At the ML-r2SCAN+U level, NaCaZnFeSi4O12 (C2, no. 5) shows a predicted energy gap of 3.02 eV.
According to ML-r2SCAN+U, ZnBO2 (R32, no. 155) has a predicted energy gap of 2.19 eV.